formula, space group, functional, valence-band hole effective mass [m0]
Sn2RaO3, C2/m, ML-r²SCAN+rVV10, 0.76